Estimates, from a fitted model

Q: What is the ML-estimated static permittivity of Al$_{0.83}$B$_{0.17}$N?
A: 9.
Q: What is the ML-estimated static permittivity of Cd0.9Sr0.1MnO3?
A: 33.